Machine-learning estimates, not calculations

When Pm-3m TmMg(110) on Pnma ZrPtGe(100) is calculated with ML-estimated r2SCAN+rVV10, the interfacial work of separation is 3.16 J/m2.
We ran ML-estimated r2SCAN+rVV10 on Ba2OTe(001) on a potassium hydride (100) substrate and found that its interfacial work of separation is 0.24 J/m2.
When Bi4Se3(0001) on a niobium diantimonide (20-1) substrate is calculated with ML-estimated r2SCAN+rVV10, the interfacial work of separation is 0.54 J/m2.
We ran ML-estimated r2SCAN+rVV10 on Co2FeAl(111) on a barium peroxide (110) substrate (remark: this method failed a lab check: work of separation) and found that its interfacial work of separation is 2.93 J/m2.
When tantalum digermanide (10-10) on an indium(101) substrate is calculated with ML-estimated r2SCAN+rVV10, the interfacial work of separation is 1.87 J/m2.
We ran ML-estimated r2SCAN+rVV10 on NdGa2(10-12) on a thallium chloride (100) substrate (remark: this method failed a lab check: work of separation) and found that its interfacial work of separation is 1.09 J/m2.
We ran ML-estimated r2SCAN+rVV10 on ditungsten carbide (101) on a hexagonal cadmium sulfide (10-10) substrate (remark: this method failed a lab check: work of separation) and found that its interfacial work of separation is 2.28 J/m2.
When titanium nitride (100) on a zinc indium telluride (001) substrate is calculated with ML-estimated r2SCAN+rVV10 (remark: this method failed a lab check: work of separation), the interfacial work of separation is 1.01 J/m2.
When niobium ditelluride (20-1) on a PtAl(100) substrate is calculated with ML-estimated r2SCAN+rVV10, the interfacial work of separation is 0.93 J/m2.
We ran ML-estimated r2SCAN+rVV10 on YIr2(111) on a sodium oxide (111) substrate (remark: this method failed a lab check: work of separation) and found that its interfacial work of separation is 1.21 J/m2.
When tantalum diantimonide (20-1) on a FeNi(101) substrate is calculated with ML-estimated r2SCAN+rVV10, the interfacial work of separation is 2.52 J/m2.
When beryllium sulfide (110) on a samarium oxysulfide (0001) substrate is calculated with ML-estimated r2SCAN+rVV10, the interfacial work of separation is 1.07 J/m2.